Estimated by a model fitted to DFT

{"formula": "trigonal TiSe2(0001) deposited on monoclinic Te2O5(100)", "xc": "ML-r²SCAN+rVV10", "remark": "this method failed a lab check: work of separation", "work of separation [J/m2]": 0.22}
{"formula": "cubic RuSi(110) deposited on cubic GaN(100)", "xc": "ML-r²SCAN+rVV10", "work of separation [J/m2]": 3.86}
{"formula": "rhombohedral PtCoO2(11-20) deposited on hexagonal Tc(0001)", "xc": "ML-r²SCAN+rVV10", "work of separation [J/m2]": 3.53}
{"formula": "Au(111) on MgF2(101) (rutile structure)", "xc": "ML-r²SCAN+rVV10", "remark": "this method failed a lab check: a work of adhesion's change between two substrates", "work of separation [J/m2]": 0.46}